A fitted model's guesses for possibly hypothetical materials.

We ran ML-HSE06 with spin-orbit coupling where it matters, averaged at 300 K, over all directions on SnBe$_3$Na$_4$Rb$_2$Ge$_2$S$_{12}$ (space group C2/c) and found that its mean hole mass in HSE06 is 2.2 mₑ.

When AlBa$_3$AsP$_8$ (space group Cmmm) is calculated with ML-r2SCAN+rVV10, the hole mass is 0.8 m_e.

We ran ML-r2SCAN+U on BaMnCoF6 (space group C2/m) and found that its hole mass is 17 m_e.

When NaYbCO$_3$Cl$_2$ (space group Pnma) is calculated with ML-r²SCAN, the hole mass is 6 m_e.

When C2BiFeO6 (space group R-3m) is calculated with ML-r²SCAN, the hole mass is 3.0 m_e.

When C$_{11}$H$_{11}$BiO$_4$ (space group P-1) is calculated with ML-r2SCAN+rVV10, the hole mass is 5 m_e.

When Ba$_3$As$_2$S$_7$ (space group C2/m) is calculated with ML-r2SCAN+rVV10, the hole mass is 2.7 m_e.

When NaAgCd2F6 (space group Pmc21) is calculated with ML-r²SCAN, the hole mass is 11 m_e.

We ran ML-r²SCAN on CdCa$_3$ON$_2$ (space group P4/mmm) and found that its hole mass is 0.8 m_e.

When Zr$_3$Tl$_2$OF$_{12}$ (space group R-3m) is calculated with ML-r²SCAN, the hole mass is 7 m_e.

When Gd$_2$SnI$_2$ (gadolinium tin iodide) (space group P-3m1) is calculated with ML-r2SCAN+rVV10, the hole mass is 1.0 m_e.

When FeGaSi$_2$O$_7$ (space group C2/m) is calculated with ML-r²SCAN, the hole mass is 6 m_e.

When AgHoSrSe$_2$S (space group P1) is calculated with ML-r2SCAN+rVV10, the hole mass is 0.7 m_e.

We ran ML-r2SCAN+rVV10 on Mg$_2$S$_2$O$_4$ (space group Pna2$_1$) and found that its hole mass is 4 m_e.

We ran ML-r²SCAN on Er$_7$In$_9$O$_{24}$ (erbium indium oxide) (space group R-3) and found that its hole mass is 4 m_e.

We ran ML-r2SCAN+rVV10 on GeMoO$_5$ (space group P4/nmm) and found that its hole mass is 2.6 m_e.